Estimated by a model fitted to DFT

Task: estimate the ML-estimated r2SCAN+rVV10 result for a film of tetragonal CuAlSe2(110) on cubic RbHgF3(110).
Answer: interface separation energy 1.38 J/m2

Task: estimate the ML-estimated r2SCAN+rVV10 result for a film of hexagonal AuSn(10-11) on cubic Cu(100).
Answer: interface separation energy 2.31 J/m2

Q: What does ML-estimated r2SCAN+rVV10 give for a film of cubic YMg(110) on orthorhombic YCuS2(100) (remark: this method failed a lab check: work of separation)?
A: The interface separation energy is 1.29 J/m2.

Task: estimate the ML-estimated r2SCAN+rVV10 result for a film of cubic CaTe(100) on tetragonal ScPO4(110).
Answer: interface separation energy 0.42 J/m2

Q: What does ML-estimated r2SCAN+rVV10 give for a film of cubic RuAl(110) on tetragonal Sn(110)?
A: The interface separation energy is 2.58 J/m2.

Task: estimate the ML-estimated r2SCAN+rVV10 result for a film of hexagonal MgB2(0001) on hexagonal Tl(10-11).
Answer: interface separation energy 1.75 J/m2

Q: What does ML-estimated r2SCAN+rVV10 give for P6/mmm YGa2(10-11) on P63/mcm Zr5Al3C(10-10)?
A: The interface separation energy is 2.42 J/m2.

Task: estimate the ML-estimated r2SCAN+rVV10 result for a film of orthorhombic Ir2Si(001) on tetragonal Th2N2Te(102) (remark: this method failed a lab check: work of separation).
Answer: interface separation energy 1.81 J/m2

Q: What does ML-estimated r2SCAN+rVV10 give for a film of cubic AlAs(110) on cubic CdS(100)?
A: The interface separation energy is 1.24 J/m2.

Task: estimate the ML-estimated r2SCAN+rVV10 result for a film of cubic Cu(100) on hexagonal YCu5(0001).
Answer: interface separation energy 3.44 J/m2

Task: estimate the ML-estimated r2SCAN+rVV10 result for P6/mmm FeSn(0001) on Fd-3m Si(111) (remark: this method failed a lab check: work of separation).
Answer: interface separation energy 2.41 J/m2

Task: estimate the ML-estimated r2SCAN+rVV10 result for Pm-3m PdCu3(100) on Pmmn Cu3Al(001).
Answer: interface separation energy 3.47 J/m2

Q: What does ML-estimated r2SCAN+rVV10 give for a film of trigonal Ta2C(0001) on cubic Na2Se(110) (remark: this method failed a lab check: work of separation)?
A: The interface separation energy is 1.29 J/m2.

Task: estimate the ML-estimated r2SCAN+rVV10 result for Pnma Cr3C(011) on Pm-3m LaAlO3(110) (remark: this method failed a lab check: work of separation).
Answer: interface separation energy 2.6 J/m2

Task: estimate the ML-estimated r2SCAN+rVV10 result for P63/mmc Tc(0001) on P6/mmm TiB2(0001).
Answer: interface separation energy 5.81 J/m2

Task: estimate the ML-estimated r2SCAN+rVV10 result for a film of hexagonal PtSn(10-10) on rhombohedral BiFeO3(11-20) (remark: this method failed a lab check: work of separation).
Answer: interface separation energy 1.59 J/m2

Task: estimate the ML-estimated r2SCAN+rVV10 result for a film of cubic NdCd(100) on cubic CoO(100) (remark: this method failed a lab check: work of separation).
Answer: interface separation energy 1.78 J/m2

Q: What does ML-estimated r2SCAN+rVV10 give for a film of cubic Ra(100) on cubic ScB12(100)?
A: The interface separation energy is 2.13 J/m2.

Task: estimate the ML-estimated r2SCAN+rVV10 result for a film of orthorhombic YGe(001) on cubic ScPd3(100).
Answer: interface separation energy 2.76 J/m2

Q: What does ML-estimated r2SCAN+rVV10 give for Pm-3m Ni3Si(100) on Im-3m Nb(110)?
A: The interface separation energy is 5.12 J/m2.

Q: What does ML-estimated r2SCAN+rVV10 give for Cmcm ZrGe2(010) on Pnma Co2Si(001)?
A: The interface separation energy is 3.85 J/m2.

Q: What does ML-estimated r2SCAN+rVV10 give for a film of tetragonal TiAlN2(110) [rock salt (100)] on orthorhombic YSi(001)?
A: The interface separation energy is 1.22 J/m2.

Task: estimate the ML-estimated r2SCAN+rVV10 result for a film of Zn(0001) on YB6(111) (remark: this method has passed no lab check, and failed one on pairs that react).
Answer: work of interfacial separation per unit area 1 J/m2

Task: estimate the ML-estimated r2SCAN+rVV10 result for a film of hexagonal RhTe(10-10) on orthorhombic CaSnO3(100) (remark: this method failed a lab check: work of separation).
Answer: interface separation energy 0.56 J/m2

Q: What does ML-estimated r2SCAN+rVV10 give for Ti(0001) on TaN-ended Ta2N(10−11) (ε-Fe2N structure) (remark: this method has passed no lab check, and failed one on pairs that react)?
A: The work of interfacial separation per unit area is 4.56 J/m2.

Task: estimate the ML-estimated r2SCAN+rVV10 result for a film of trigonal La2O2S(0001) on rhombohedral KLaTe2(10-14).
Answer: interface separation energy 0.57 J/m2

Q: What does ML-estimated r2SCAN+rVV10 give for a film of rhombohedral MgCN2(11-20) on cubic BaSnO3(100)?
A: The interface separation energy is 1.32 J/m2.

Q: What does ML-estimated r2SCAN+rVV10 give for a film of tetragonal Zr2Ni(110) on cubic YAg(111)?
A: The interface separation energy is 3.31 J/m2.

Q: What does ML-estimated r2SCAN+rVV10 give for a film of cubic Ni3Si(110) on trigonal CaMg2N2(10-11) (remark: this method failed a lab check: work of separation)?
A: The interface separation energy is 2.4 J/m2.

Q: What does ML-estimated r2SCAN+rVV10 give for P63/mmc Ru(10-10) on I4/mmm Tb2O2Te(101) (remark: this method failed a lab check: work of separation)?
A: The interface separation energy is 1.86 J/m2.

Q: What does ML-estimated r2SCAN+rVV10 give for a film of monoclinic GdNbO4(010) on hexagonal YCuO2(10-10)?
A: The interface separation energy is 1.28 J/m2.

Q: What does ML-estimated r2SCAN+rVV10 give for a film of Sr(001) on CaMoO4(112) (remark: this method failed a lab check: a work of adhesion's change between two substrates)?
A: The work of interfacial separation per unit area is 1.05 J/m2.